ML-r2SCAN gives GaLaHf (P6̄m2, hexagonal) a width of the photon-energy range with hyperbolic dispersion of 0.00 eV.
ML-r2SCAN predicts that GaSn₂AuBa (I4mm, tetragonal) has a width of the photon-energy range with hyperbolic dispersion of 0.00 eV.
ML-r2SCAN gives CuAgRuLa₂ (Amm2, orthorhombic) a width of the photon-energy range with hyperbolic dispersion of 0.00 eV.
ML-r2SCAN predicts that GaLa₄Ge₂ (I4̄2d, tetragonal) has a width of the photon-energy range with hyperbolic dispersion of 0.00 eV.
ML-r2SCAN gives BiLi₄As₁₀ (R3m, rhombohedral) a width of the photon-energy range with hyperbolic dispersion of 0.00 eV.
ML-r2SCAN gives AgAu6Ga2 (C2/m) a width of the photon-energy range with hyperbolic dispersion of 0.00 eV.
ML-r2SCAN gives Ti4BCo (P-3m1) a width of the photon-energy range with hyperbolic dispersion of 0.00 eV.
ML-r2SCAN gives Pt₈SrBaB₂ (P6/mmm, hexagonal) a width of the photon-energy range with hyperbolic dispersion of 0.00 eV.
ML-r2SCAN predicts that MgBa₂B (P2₁/m, monoclinic) has a width of the photon-energy range with hyperbolic dispersion of 0.00 eV.
ML-r2SCAN predicts that InPdZn2B (Imm2) has a width of the photon-energy range with hyperbolic dispersion of 0.00 eV.
ML-r2SCAN gives Sc₂Sn₃GeIr₆ (Cm, monoclinic) a width of the photon-energy range with hyperbolic dispersion of 0.00 eV.
ML-r2SCAN predicts that Al₂PdRh (Cmme, orthorhombic) has a width of the photon-energy range with hyperbolic dispersion of 0.00 eV.